* MgSiAs₂ in I4̄2d, No. 122, aluminum-on-magnesium substitution (AlMg): ML-r2SCAN with HSE06 band edges (remark: further charges may be stable) donor level (1+/0) below Ec 0.02 eV
* K2Pd3US6 in Fmmm: ML-r2SCAN+rVV10 shifted to the HSE06 gap estimated excess of the optical onset over the energy gap 0.173 eV
* Cu₂SrGe₂ in I4/mmm, No. 139: ML-r2SCAN volume-normalized absorption cross section of a small nanosphere in water (700–1350 nm) 11.8 μm²/μm³
* IrCrTi₂ in P4/mmm, No. 123: ML-r2SCAN average sound velocity 3.53 km s⁻¹
* KSb₄F₁₃ in I4̄, No. 82: ML-r2SCAN shifted to the HSE06 gap direct absorption onset at α = 10 μm⁻¹ 6.44 eV
* ordered Cs₀.₅K₀.₅PbCl₃ in R3, No. 146: ML-r2SCAN+rVV10 elastic stiffness C13 16 GPa
* Al₃PtNb₂ in P6₃/mmc, No. 194: ML-r2SCAN (remark: probably metallic, and in good metals electrons carry most of the heat) lower limit of lattice thermal conductivity 1.23 W/(m·K)
* Li2Nb3Fe8BiAu2 in I4/mmm: ML-r2SCAN logarithmic derivative of the magnetic moment with respect to volume 0.88
* Fe₁₂H₁₀F₄O₃ in P1̄, No. 2: ML-r2SCAN+rVV10 conduction-band density-of-states effective mass 4.2 m0
* Ni₂Ta₂SbSe₁₂ in Pnnn, No. 48: ML-r2SCAN+rVV10 bulk resistivity times mean free path along the axis where the product is largest 438 ×10⁻¹⁶ Ω m²
* Ti₂Zn₆Ir in Cm, No. 8: ML-r2SCAN optical reflectivity R at 550 nm 53.1 %
* PtIr₃Zr₂CaSr₂ in P222₁, No. 17: ML-r2SCAN elastic stiffness C66 45.0 GPa
* Nb₂Ba₃O₈ in R3̄m, No. 166: ML-r2SCAN with spin–orbit coupling coefficient α of the linear-in-k spin splitting in the conduction band 0.0000 eV Å
* Ni₁₅CrGe₄ in P4/mmm, No. 123: ML-r2SCAN density of states at the Fermi energy 0.533 per eV per atom
* Ru₃Zn₃Ho₄Yb₂O₁₈ in P2₁/c, No. 14: ML-r2SCAN shifted to the HSE06 gap real part of the complex refractive index at 589 nm 2.47
* Co₇CrY₄Si₂Ge₆ in Cmmm, No. 65: ML-r2SCAN optical reflectivity R at 650 nm 48.2 %
* BCrWO₆ in Pna2₁, No. 33: ML-r2SCAN+U and HSE06 largest shear component of the piezoelectric strain tensor 3.9 pC/N
* Fm-3m K2PdCl6(110) on P3221 SiO2(01-11): ML-r2SCAN+rVV10 with HSE06 band edges Ec(K₂PdCl₆) - Ec(SiO₂) -4.43 eV
* LaTlSiSe₄ in P2₁, No. 4: ML-r2SCAN+rVV10 VB1–VB2 splitting 0.030 eV
* Co7Nb in Fm-3m: ML-r2SCAN ratio of bulk to shear moduli (K/G) 2.50
* ZnInAsSe in I212121: ML-HSE06 net spin moment 0.000 μ_B/atom
* Pt₂NiCo in Pmmm, No. 47: ML-r2SCAN spin polarization of the current 32 %
* CoCdLiF₆ in C2/c, No. 15: ML-r2SCAN+U ΘD from the first moment of the phonon DOS 533 K
* Rh₂₁Ni₃Ta₂₈ in R3̄m, No. 166: ML-r2SCAN energy of the lowest plasmon mode 15.8 eV